Estimates for ideal, clean interfaces

Crystal, Theory, Remark, Ideal work of separation [J/m^2]
P6/mmm HfB2(11-20) on Fm-3m Ca(100), estimated r2SCAN+rVV10, -, 2.4
YNi2 (110)/Ni3Si (110) junction, estimated r2SCAN+rVV10, -, 5
P213 RhSi(110) on I-42m V3S(110), estimated r2SCAN+rVV10, -, 2.9
Pm-3m Sc3InN(110) on Im-3m Mo(110), estimated r2SCAN+rVV10, -, 2.7
FePt (100)/CuInS2 (110) junction, estimated r2SCAN+rVV10, this method failed a lab check: work of separation, 2.2
P21/m Pt6Si5(001) on I41/a SrAu2O4(100), estimated r2SCAN+rVV10, this method failed a lab check: work of separation, 4
WC (10-10)/orthorhombic perovskite BaTiO3 (010) junction, estimated r2SCAN+rVV10, this method failed a lab check: work of separation, 1.3
TiGa3 (001)/ZnGa2S4 (100) junction, estimated r2SCAN+rVV10, this method failed a lab check: work of separation, 1.4
InTe (100)/Pd (100) junction, estimated r2SCAN+rVV10, -, 2.4
Au (111)/CuCrO2 (1-102) junction, estimated r2SCAN+rVV10, this method failed a lab check: work of separation, 1.2
Cr(110) on YSi(010) (CrB structure), estimated r2SCAN+rVV10, "this method has passed no lab check, and failed one on pairs that react", 2.5
LaZn (110)/BaCeO3 (001) junction, estimated r2SCAN+rVV10, this method failed a lab check: work of separation, 1.7
Al (100)/NbAs2 (20-1) junction, estimated r2SCAN+rVV10, -, 1.9
PdCu3 (100)/Fe (100) junction, estimated r2SCAN+rVV10, -, 3.1
PdSb2 (100)/Ca2SnO4 (101) junction, estimated r2SCAN+rVV10, this method failed a lab check: work of separation, 0.8
Pm-3m LaPd3(100) on Fm-3m Ir(100), estimated r2SCAN+rVV10, -, 4.5